Machine-learning estimates, not calculations

cubic Sc2O3 (space group Ia-3), Ca on Sc's site next to interstitial F by surrogate HSE06 (remark: shallow levels aren't counted) → transition level below conduction band (+1/0) 5.36 eV